Na3Zr2Sn2As3S12 (space group R-3m), neutral As vacancy, As-rich; ML-r2SCAN+rVV10; formation energy E_f 1.03 eV
Y2AlCrO6 (space group P21/c), neutral O vacancy, O-rich; ML-r²SCAN; formation energy E_f 6.22 eV
FeNi4 (space group I4/m), neutral missing Fe atom, μ_Fe at the Fe-rich limit; ML-r²SCAN; formation energy E_f 2.02 eV
SrNiO3 (space group Pm), neutral missing O atom, μ_O at the O-rich limit; ML-r²SCAN; formation energy E_f 0.84 eV
CuGa3Sb2Se2 (space group P-4m2), neutral missing Se atom, μ_Se at the Se-rich limit; ML-r²SCAN; formation energy E_f 3.00 eV
TaIr2 (space group Immm), neutral missing Ta atom, μ_Ta at the Ta-rich limit; ML-r²SCAN; formation energy E_f 3.49 eV
ZnTiO3 (space group R3c), neutral missing O atom, μ_O at the O-rich limit; ML-r²SCAN; formation energy E_f 5.32 eV
Ca2Sn (space group Pnma), neutral Ca vacancy, Ca-rich; ML-r2SCAN+rVV10; formation energy E_f 2.14 eV
trirutile CoTa2O6, neutral missing Ta atom, μ_Ta at the Ta-rich limit; ML-r2SCAN+U; formation energy E_f 14.65 eV
MgZn2Se4 (space group C2/m), neutral missing Zn atom, μ_Zn at the Zn-rich limit; ML-r2SCAN+rVV10; formation energy E_f 2.47 eV
Nd7CO10 (space group P-1), neutral missing Nd atom, μ_Nd at the Nd-rich limit; ML-r²SCAN; formation energy E_f 6.87 eV
GeSi2N4 (space group I-42d), neutral N vacancy, N-rich; ML-r²SCAN; formation energy E_f 4.50 eV
Rb2MnSe2 (space group Ibam), neutral missing Rb atom, μ_Rb at the Rb-rich limit; ML-r2SCAN+rVV10; formation energy E_f 2.86 eV
YCrB4-type HoAlB4, neutral missing Ho atom, μ_Ho at the Ho-rich limit; ML-r²SCAN; formation energy E_f 4.44 eV
Mg2CrN3 (space group P-1), neutral missing Mg atom, μ_Mg at the Mg-rich limit; ML-r²SCAN; formation energy E_f 3.72 eV
KPH2S2 (space group C2/c), neutral missing P atom, μ_P at the P-rich limit; ML-r2SCAN+rVV10; formation energy E_f 2.04 eV
Zn5SSe4 (space group I-4m2), neutral missing Zn atom, μ_Zn at the Zn-rich limit; ML-r²SCAN; formation energy E_f 3.74 eV
CaIr4Al8 (space group I4/mmm), neutral missing Ca atom, μ_Ca at the Ca-rich limit; ML-r²SCAN; formation energy E_f 2.68 eV
ZrRhTa2 (space group Pnma), neutral Rh vacancy, Rh-rich; ML-r²SCAN; formation energy E_f 3.57 eV
MgSb4Se7 (space group C2/m), neutral missing Se atom, μ_Se at the Se-rich limit; ML-r2SCAN+rVV10; formation energy E_f 1.53 eV
Cu3PSe4 (space group I-42m), neutral missing Cu atom, μ_Cu at the Cu-rich limit; ML-r²SCAN; formation energy E_f -0.05 eV
Lu15P19Ni14 (space group R3m), neutral Ni vacancy, Ni-rich; ML-r²SCAN; formation energy E_f 0.24 eV
In2BSi3 (space group Fmmm), neutral missing In atom, μ_In at the In-rich limit; ML-r2SCAN+rVV10; formation energy E_f 0.70 eV
NiS2 (space group C2/c), neutral S vacancy, S-rich; ML-r2SCAN+rVV10; formation energy E_f 1.89 eV
Ta3RhGa3Ge2 (space group P-43n), neutral missing Rh atom, μ_Rh at the Rh-rich limit; ML-r²SCAN; formation energy E_f 2.27 eV
Ba4TaInO8 (space group Cmmm), neutral Ta vacancy, Ta-rich; ML-r²SCAN; formation energy E_f 16.05 eV
C9H14Br2O2 (space group P-1), neutral missing O atom, μ_O at the O-rich limit; ML-r²SCAN; formation energy E_f 2.46 eV
Zr2InN (space group Cmcm), neutral missing In atom, μ_In at the In-rich limit; ML-r²SCAN; formation energy E_f 1.84 eV
CaMgPt2Al (space group Cm), neutral missing Ca atom, μ_Ca at the Ca-rich limit; ML-GGA-PBEsol; formation energy E_f 3.24 eV
LuVO4 (space group P2/c), neutral missing O atom, μ_O at the O-rich limit; ML-r²SCAN; formation energy E_f 3.71 eV
Ba3Hf3MoOsO13 (space group P63/mmc), neutral missing O atom, μ_O at the O-rich limit; ML-r²SCAN; formation energy E_f 4.99 eV
MgBeS2 (space group Cm), neutral missing S atom, μ_S at the S-rich limit; ML-r2SCAN+rVV10; formation energy E_f 4.67 eV